Estimated by a model fitted to DFT

{"compound": "wurtzite ZnO", "system": "arsenic in place of one zinc atom next to a C_O substitution", "method": "ML-HSE06", "remark": "shallow levels aren't counted", "thermodynamic +1/0 level above the valence band [eV]": 2.03}
{"compound": "3C-SiC", "system": "Ti_Si with a neighbouring V_Si carrying total charge -1", "method": "surrogate r2SCAN", "energy barrier for diffusion (excluding formation) [eV]": 4.2}
{"compound": "2H-WS2", "space_group": "P63/mmc", "system": "F_S-Si_S complex", "method": "ML-estimated HSE06", "fixed-charge binding energy for F_S(+1) + Si_S(0) → F_S–Si_S(+1) [eV]": 0.31}
{"compound": "β-Ga2O3", "system": "F substituting for O paired with a F_i interstitial", "method": "ML-predicted HSE06", "complex binding energy with E_F at the host's own trapped hole's level [eV]": -0.02}
{"compound": "monoclinic ZrO2", "space_group": "P21/c", "system": "substitutional As on the Zr site adjacent to S on the O sublattice", "method": "ML-HSE06", "remark": "shallow levels aren't counted", "transition level above valence band (+1/-1) [eV]": 3.38}
{"compound": "β-Si3N4", "system": "Ca in place of one Si atom next to Sn in place of one Si atom", "method": "ML-estimated HSE06", "binding energy (Fermi level at the valence band's top) [eV]": 0.29}
{"compound": "θ-Al2O3", "system": "Si substituting for Al directly beside C at a site normally held by O", "method": "ML-HSE06", "Fermi-level-dependent binding energy at the conduction band's bottom [eV]": 1.38}
{"compound": "bulk hexagonal BN", "system": "complex of a Mn_B substitution and substitutional O on the N sublattice", "method": "ML-predicted HSE06", "remark": "shallow levels aren't counted", "ε(+1/0) above the valence band maximum [eV]": 1.65}
{"compound": "monoclinic HfO2", "system": "silicon on the hafnium site beside a Cd_Hf substitution", "method": "ML-HSE06", "remark": "shallow levels aren't counted", "transition level for +1/0 relative to the VBM [eV]": 0.57}
{"compound": "rhombohedral YOF", "system": "Ru in interstitial configuration carrying total charge +3", "method": "surrogate r2SCAN", "long-range migration barrier [eV]": 2.46}
{"compound": "bixbyite In2O3", "system": "substitutional Be on the In sublattice next to a Cu_i interstitial", "method": "estimated HSE06", "remark": "shallow levels aren't counted", "energy of the +2/+1 transition above the valence band top [eV]": 0.9}
{"compound": "tetragonal SrTiO3", "system": "C at a Sr site next to La substituting for Sr", "method": "ML-predicted HSE06", "remark": "shallow levels aren't counted", "thermodynamic +3/+1 level above the valence band [eV]": 2.3}
{"compound": "alpha-quartz SiO2", "space_group": "P3221", "system": "Al_Si-Re_Si complex", "method": "surrogate HSE06", "remark": "shallow levels aren't counted", "(+2/+1) level measured from the valence band maximum [eV]": 1.28}
{"compound": "AlN", "system": "+2 state of Ag on interstitial sites, wurtzite", "method": "surrogate HSE06", "long-range migration barrier [eV]": 1.15}
{"compound": "cubic diamond (C)", "system": "one Cu atom in an interstitial position directly beside O substituting for C", "method": "surrogate HSE06", "remark": "shallow levels aren't counted", "0/-1 level, VBM-referenced [eV]": 3.2}
{"compound": "wurtzite GaN", "system": "nearest-neighbour configuration of Y occupying one Ga site and Ge at a site normally held by Ga", "method": "ML-predicted HSE06", "binding energy evaluated at mid-gap [eV]": 0.06}
{"compound": "GeO2", "space_group": "P3121", "system": "Se_O-V_O pair [+2], α-quartz", "method": "estimated r2SCAN", "migration barrier [eV]": 2.97}
{"compound": "zinc-blende GaAs", "system": "C interstitial carrying total charge +2", "method": "surrogate r2SCAN", "energy barrier for diffusion (excluding formation) [eV]": 1}
{"compound": "Sc2O3", "space_group": "Ia-3", "system": "interstitial Zr atom carrying total charge +2, bixbyite", "method": "ML-estimated HSE06", "migration barrier [eV]": 2.02}
{"compound": "HfZrO4", "space_group": "Pc", "system": "Sr_Hf-Ti_Zr pair, an ordered alloy", "method": "ML-HSE06", "remark": "shallow levels aren't counted", "transition level below conduction band (-3/-4) [eV]": 0.09}
{"compound": "hafnon, HfSiO4", "system": "one Ga atom in place of a host Si atom in the first coordination shell of an extra F atom between lattice sites", "method": "surrogate HSE06", "binding energy, neutral complex from neutral partners [eV]": 1.23}
{"compound": "cubic Y2O3", "space_group": "Ia-3", "system": "C_Y-F_i pair", "method": "ML-predicted HSE06", "remark": "shallow levels aren't counted", "energy of the +1/0 transition above the valence band top [eV]": 1.17}
{"compound": "zinc-blende CdTe", "system": "mobile interstitial Ti with charge 0", "method": "surrogate r2SCAN", "migration barrier [eV]": 0.83}
{"compound": "MgO", "space_group": "Fm-3m", "system": "nearest-neighbor pair of lithium at a magnesium site and carbon substituting for oxygen", "method": "ML-HSE06", "remark": "shallow levels aren't counted", "-1/-2 level relative to the VBM [eV]": 4.2}